the (100) As4BeMgSi2 surface (I-4) (from the bulk band edges) was studied in ML-DFT (r2SCAN), where its ionization potential equals 5.23 eV.
Within ML-DFT (r2SCAN), AgBBe2SeTe3 (Ibam) is found to have a mean electron effective mass of 0.45 electron masses.
KO6RuTaTi (Pmmm) was studied in ML-hybrid DFT (HSE06), where its estimated band gap equals 1.59 eV.
Within ML-DFT (r2SCAN), Ba5O15Pa4 (P-3c1) is found to have a shear modulus of 46.3 GPa.
Within ML-r2SCAN+U, BaO6VW (C2) is found to have an estimated band gap of 1.37 eV.
Within ML-r2SCAN+rVV10 with HSE06 band edges, Be on B's site in SbBO3 (P21/c) (in the growth that favours it most) (remark: further charges may be stable) is found to have a formation energy with Fermi level in mid gap of 0.47 eV.
Nb8Ga7MoS17 (P-6m2) was studied in ML-DFT (r2SCAN), where its estimated band gap equals 0.00 eV.
Within ML-r2SCAN+rVV10 with HSE06 band edges, Pnma Mg2SiO4(101) on Cmc21 SrBi2Ta2O9(100) is found to have a valence offset (film less substrate) of -0.06 eV.
the In0.9375Al0.0625As0.125P0.875/Si1−xGex (x = 0.71875) heterojunction on Si0.875Sn0.125(110) was studied in ML-HSE06 with spin–orbit coupling (remark: this method failed a lab check), where its hole barrier from the first layer into the second equals -0.46 eV.
Br6CuFr2Y (Fm-3m) was studied in ML-r2SCAN and r2SCAN+rVV10, where its static dielectric constant equals 8.2.
Within ML-r2SCAN with HSE06 band edges, Pd on Ag's site in Ag2ZnSnS4 (I-4) (in the growth that favours it most) (remark: further charges may be stable) is found to have a formation energy with Fermi level in mid gap of 1.11 eV.
Within ML-r2SCAN with HSE06's shift, amorphous Te65Sb23Ti12 oxide (remark: a learned potential made the glass; this method failed a lab check) is found to have an estimated Tauc gap of 3.56 eV.
Within ML-DFT (r2SCAN), CoO2 (P42/mnm) is found to have a formation energy of -1.08 eV per atom.
Within ML-hybrid DFT (HSE06), antisite N on the Ge sublattice (N_Ge) in Ge3N4 (Fd-3m) (remark: further charges may be stable) is found to have a transition level above valence band (+1/0) of 1.63 eV.
Al2Hf3Nb2Te6 (P4/nmm) was studied in ML-DFT (r2SCAN), where its estimated band gap equals 0.00 eV.
GeSe3 (C2221) was studied in ML-hybrid DFT (HSE06), where its estimated band gap equals 1.95 eV.
the AlGaSb2 (001)–RuZn3 interface was studied in ML-DFT (r2SCAN), where its interface energy equals 0.77 J/m².
Sm on the Cd site (Sm_Cd) in ordered Cd0.5Zn0.5Te (I-42d) was studied in ML-hybrid DFT (HSE06) (remark: further charges may be stable; 4f levels left out), where its transition level above valence band (+1/0) equals 1.87 eV.
A P vacancy defect (Vac_P) in Cd2P4Sn (Pnma) was studied in ML-DD-RSH-CAM (remark: further charges may be stable), where its transition level above valence band (+1/0) equals 0.64 eV.
Within ML-HSE06 with spin–orbit coupling, the AlAs1−xSbx (x = 0.5625)/AlxGa1−xAs (x = 0.625) heterojunction on InP(001) (remark: this method failed a lab check) is found to have a hole barrier from the first layer into the second of 0.23 eV.
Within ML-DFT (r2SCAN), CsPaIn2Ga2O9 (C2/c) is found to have an electronic permittivity by r2SCAN of 3.60.
Zr on the Ge site (Zr_Ge) in ordered GeTe0.875Se0.125 (R3m) was studied in ML-r2SCAN+rVV10 with HSE06 band edges (remark: further charges may be stable), where its transition level above valence band (+1/0) equals 0.44 eV.
R-3m Bi2Te2Se (0001) contacted by P63/mmc Hf (10-10) was studied in ML-r2SCAN+rVV10 with HSE06 band edges (remark: this method failed a lab check), where its electron barrier equals -0.56 eV.
a Ge channel with an a-Tm2O3 dielectric was studied in ML-r2SCAN with hybrid band edges (remark: a learned potential made the glass; this method failed a lab check; 4f levels left out), where its electron barrier equals 2.61 eV.
C2HfNb (C2/m) was studied in ML-DFT (r2SCAN), where its bulk modulus equals 279 GPa.
Within ML-DFT (r2SCAN), CoRh2Sc4Zn (P63/m) is found to have a plasma frequency of 2.97 eV.
Within ML-HSE06 with spin–orbit coupling, the MgSe/InxGa1−xSb (x = 0.0625) heterojunction on ZnTe(001) (remark: this method failed a lab check) is found to have a hole barrier from the first layer into the second of -2.32 eV.
the (110) BiGaPb surface (I4mm) was studied in ML-RPBE, where its adsorption energy of N by RPBE equals 1.17 eV.
Within ML-DFT (r2SCAN), GeIrV6 (Pm-3) is found to have an estimated band gap of 0.00 eV.
Within ML-r2SCAN with hybrid band edges, a GaN channel with an a-B0.7Hf0.3O1.2N0.3 dielectric (remark: a learned potential made the glass; this method failed a lab check) is found to have an electron barrier of 3.04 eV.
the (010) BiNaSe3Sr surface (C2/m) (from the bulk band edges) was studied in ML-DFT (r2SCAN), where its ionization potential equals 4.94 eV.
the (010) BGaO4Sr surface (Ccc2) was studied in ML-DFT (r2SCAN), where its ionization potential equals 5.90 eV.